a monoclinic C3H7N2O4PS(10-2) slab (P2_1/c) (from the bulk band edges) was studied in ML-r²SCAN, where its ionization potential (IP) equals 6.2 eV.